Estimated by a model fitted to DFT

According to ML-estimated DFT (r2SCAN), V_Si-mediated Ni_Si diffusion in 3C-SiC (space group F-43m) (2+ charge state) has a migration barrier of 5.77 eV.
According to surrogate hybrid DFT (HSE06), the N–Fe complex (N_O–Fe_i) in rutile SnO2 (space group P42/mnm) has a binding energy of the complex (neutral defects, positive = bound) of 1.24 eV.
According to estimated hybrid DFT (HSE06), the F–Co complex (F_O–Co_i) in monoclinic HfO2 (space group P21/c) has a binding energy of the complex (F_O^{+1} + Co_i^{0} → (F_O-Co_i)^{+1}, positive = bound) of 0.15 eV.
According to surrogate hybrid DFT (HSE06), Re on Ga's site next to Sb on Ga's site in zinc-blende GaP (space group F-43m) (remark: shallow levels aren't counted) has an E(+2/0) - E_VBM of 1.24 eV.
According to estimated DFT (r2SCAN), V_O-mediated Se_O diffusion in bixbyite Sc2O3 (space group Ia-3) (neutral charge state) has a migration barrier of 3.16 eV.
According to surrogate DFT (r2SCAN), migration of the Pd interstitial in hexagonal BN (space group P63/mmc) (2+ charge state) has a migration barrier of 0.4 eV.
According to ML-predicted hybrid DFT (HSE06), the Si–Y complex (SiIn–YZn) in ZnGaInO4 (space group P2/m) (an ordered alloy) has a binding energy of the complex (Si_In^{+1} + Y_Zn^{+1} → (Si_In-Y_Zn)^{+2}, positive = bound) of -0.02 eV.
According to surrogate hybrid DFT (HSE06), the H–Li complex (H_i–Li_i) in ZB GaAs has a binding energy of the complex (neutral defects, positive = bound) of 1.69 eV.
At the ML-estimated hybrid DFT (HSE06) level, the Si–Fe complex (Si_N–Fe_i) in beta-Si3N4 (space group P63/m) (remark: shallow levels aren't counted) shows an E(+2/+1) - E_VBM of 2.16 eV.
At the surrogate hybrid DFT (HSE06) level, Ca on Ga's site next to interstitial Cu in β-Ga2O3 (space group C2/m) shows a binding energy of the complex (Ca_Ga^{-1} + Cu_i^{+1} → (Ca_Ga-Cu_i)^{0}, positive = bound) of 0.65 eV.
At the ML-predicted hybrid DFT (HSE06) level, the Cl–Cl complex (Cl_i–Cl_i) in cubic diamond (C) shows a binding energy of the complex (neutral defects, positive = bound) of 2.2 eV.
At the ML-predicted DFT (r2SCAN) level, vanadium migration by the interstitial mechanism in ZrO2 (space group P21/c) (monoclinic, charge +3) shows a migration barrier of 2.31 eV.
According to surrogate hybrid DFT (HSE06), Lu on Ga's site next to a vacancy of Ga in wurtzite GaN (space group P63mc) (remark: shallow levels aren't counted) has an E(-2/-3) - E_VBM of 2.21 eV.
At the ML-predicted hybrid DFT (HSE06) level, Mo on In's site next to Zn on Ga's site in CuAu-I ordered InGaAs2 (space group P-4m2) (an ordered alloy) shows a binding energy of the complex (neutral defects, positive = bound) of 0.83 eV.
According to estimated hybrid DFT (HSE06), the Ag–Sn complex (AgSi–SnGe) in zinc-blende Si0.5Ge0.5 (space group F-43m) (an ordered alloy) has a binding energy of the complex (EF at the CBM, positive = bound) of 0.1 eV.
At the ML-estimated hybrid DFT (HSE06) level, the P–Cu complex (P_Si–Cu_i) in quartz (SiO2) (space group P3221) shows a binding energy of the complex (P_Si^{+1} + Cu_i^{-1} → (P_Si-Cu_i)^{0}, positive = bound) of 2.72 eV.